Estimates for ideal, clean interfaces

R-3m Bi4Se3(0001) on Cmc21 Mg2PN3(100) was studied in surrogate r2SCAN+rVV10 (remark: this method failed a lab check: work of separation), where its work of separation equals 0.52 J m-2. the CaF2 (111)/MgV2O6 (001) interface was studied in surrogate r2SCAN+rVV10, where its work of separation equals 0.54 J m-2. Within surrogate r2SCAN+rVV10, Pm-3m ScAl3(100) on P63/mmc C(0001) is found to have a work of separation of 0.41 J m-2. Within surrogate r2SCAN+rVV10, the Mo2N (001)/TiAl (001) interface is found to have a work of separation of 4.43 J m-2.